Learned estimates of DFT results (not first-principles results)

Within ML-r²SCAN, Al7W (R3m) is found to have a plasma frequency of 3.95 eV. S_{i} diffusion in Au2BaS4Sn (C222_1) (path: the easiest) was studied in ML-HSE06 on a learned potential's paths, where its barrier height for migration equals 0.69 eV.